{"formula": "amorphous Si0.52Nb0.3P0.18Ox", "xc": "ML-r2SCAN+rVV10", "remark": "a learned potential made the glass", "energy of formation from the elements [eV/atom]": -2.78}
{"formula": "amorphous Hf55Nb29N16 oxide", "xc": "ML-r2SCAN+rVV10", "remark": "a learned potential made the glass", "energy of formation from the elements [eV/atom]": -3.22}
{"formula": "amorphous Ge0.32S0.29As0.28Se0.11", "xc": "ML-r2SCAN+rVV10", "remark": "a learned potential made the glass", "energy of formation from the elements [eV/atom]": -0.09}
{"formula": "amorphous Sn0.37In0.31P0.22Si0.1Ox", "xc": "ML-r2SCAN+rVV10", "remark": "a learned potential made the glass", "energy of formation from the elements [eV/atom]": -2.05}